# Learned estimates of DFT results for possibly hypothetical materials (not simulated directly)

Calculations on the Rh2Sn/diamond(110) interface with ML-r2SCAN meta-GGA yield an interface energy per unit area of 4.29 J/m2.